Values estimated by a neural network for real and hypothetical materials (not calculations)

AuSb$_{2}$S in P4/mmm, no. 123, (001) surface by ML-r2SCAN+rVV10 -> surface energy σ 0.4 J/m²
W$_{2}$RhTe$_{6}$ in Cmcm, no. 63 by ML-HSE06 hybrid DFT -> predicted band-gap energy 0.0 eV
SrHo$_{2}$Te$_{4}$ in Pnma, no. 62, at T = 300 K by ML-r2SCAN+rVV10 -> phonon thermal conductivity of the isotopically pure crystal 1.4 W/m·K
PtSi$_{23}$O$_{48}$ in Cmmm, no. 65 by ML-PBEsol+U (remark: without LO-TO splitting) -> highest optical phonon frequency at Γ 992 cm-1
P-3m1 HfSe$_{2}$(0001) on a Cmc2$_{1}$ Rb$_{2}$S$_{3}$(110) substrate by ML-r2SCAN+rVV10 with HSE06 band edges -> VBM of the film relative to the substrate -0.4 eV
Al4GeTe4 in C2/m, Ge and Te on each other's sites, charge: 0 by ML-r2SCAN+rVV10 -> defect formation energy E$_{form}$ of a closely spaced antisite pair 1.5 eV
AgCuF3 in I4/mcm by ML-r2SCAN meta-GGA -> m$_{e}$* 2.4 m0
amorphous Te$_{85}$Y$_{15}$ by ML-r2SCAN+rVV10 (remark: a learned potential made the glass) -> energy of formation from the elements -0.2 eV/atom
Ba$_{2}$YCu$_{5}$S$_{6}$ in C2/m, no. 12, (11-2) surface, from the bulk band edges by ML-HSE06 hybrid DFT -> ionization potential (IP) 4.7 eV
CaLaNiPd in Amm2, no. 38 by ML-r2SCAN meta-GGA -> predicted band-gap energy 0.0 eV
RbY$_{5}$Se$_{8}$ in C2/m, no. 12 by ML-r2SCAN+rVV10 -> predicted band-gap energy 2.0 eV
Cs$_{2}$Cu$_{3}$O$_{4}$ in R-3m, no. 166 by ML-r2SCAN+U and HSE06 -> low-frequency dielectric constant 7
Zn$_{4}$Ta$_{2}$O$_{9}$ in P-1, no. 2 by ML-r2SCAN meta-GGA -> modulus of elasticity in shear 55 GPa
Sb$_{2}$Ni$_{9}$Ir in P4/mmm, no. 123 by ML-r2SCAN meta-GGA -> bulk modulus B$_{0}$ 201 GPa
MoSe$_{2}$ monolayer covered by a-ZnZrO$_{3}$ by ML-r2SCAN with hybrid band edges (remark: a learned potential made the glass; this method failed a lab check) -> electron injection barrier 1.5 eV
BaPd$_{4}$In$_{6}$ in P-6m2, no. 187 by ML-r2SCAN meta-GGA -> ΔH$_{f}$ -0.6 eV/atom
amorphous Se$_{68}$Te$_{23}$Sn$_{9}$ by ML-r2SCAN+rVV10 (remark: a learned potential made the glass) -> tensile modulus 16 GPa
LaAcZn$_{2}$As$_{2}$O$_{2}$ in P4mm, no. 99 by ML-r2SCAN meta-GGA -> ΔH$_{f}$ -2.1 eV/atom
SnSiF6 in R-3m by ML-HSE06 hybrid DFT -> predicted band-gap energy 6.5 eV
K$_{2}$PbO$_{3}$ in Pnma, no. 62, substitutional fluorine on the oxygen site (F$_{O}$), at the chemical potential limit most favorable to the defect by ML-r2SCAN with HSE06 band edges (remark: further charges may be stable) -> formation energy with the Fermi level at midgap 0.2 eV
monolayer WSi2N4 on Au(111) by ML-r2SCAN+rVV10 -> W$_{ad}$ (unrelaxed) 0.5 J/m²
Sr10Al3Ga3Mo2O25 in P-1 by ML-r2SCAN meta-GGA -> hole effective mass m$_{p}$* 3.0 m0
SrSn$_{0.5}$Ti$_{0.5}$O$_{3}$/KNbO$_{3}$ on a (001) K$_{0.5}$Ag$_{0.5}$NbO$_{3}$ substrate by an ML model of a dielectric-dependent hybrid+SOC (remark: this method failed a lab check) -> CBM of the second layer relative to the first layer -2.0 eV
Fd-3m Si(110) with a P6/mmm ThIr$_{5}$(11-21) overlayer by ML-r2SCAN+rVV10 (remark: this method failed a lab check) -> interface separation energy 4.4 J/m²